Neural-network predictions for known or invented materials (not calculations).

Task: estimate the ML-r2SCAN shifted to the HSE06 gap+SOC result for the lead tin selenide PbSnSe2 (#26).
Answer: real refractive index (589 nm) 4.98

Q: What does ML-r2SCAN shifted to the HSE06 gap give for the rubidium potassium osmium oxide Rb3K2OsO6 (#12)?
A: The real refractive index (589 nm) is 1.91.

Task: estimate the ML-r2SCAN shifted to the HSE06 gap result for the europium yttrium oxide Eu11Y5O24 (#5).
Answer: real refractive index (589 nm) 1.99

Task: estimate the ML-r2SCAN shifted to the HSE06 gap+SOC result for the cesium strontium bismuth antimonide Cs2Sr2BiSb (#2).
Answer: real refractive index (589 nm) 3.22

Task: estimate the ML-r2SCAN shifted to the HSE06 gap result for SrCaYSbO6 (P-1).
Answer: real refractive index (589 nm) 1.89

Task: estimate the ML-r2SCAN shifted to the HSE06 gap result for MoEuO4Cl (#12).
Answer: real refractive index (589 nm) 2.09

Q: What does ML-r2SCAN+rVV10 shifted to the HSE06 gap give for the copper rhenium fluoride Cu2ReF6 (#148)?
A: The real refractive index (589 nm) is 2.09.

Q: What does ML-r2SCAN shifted to the HSE06 gap give for the gallium niobium oxide GaNb3O9 (#9)?
A: The real refractive index (589 nm) is 2.14.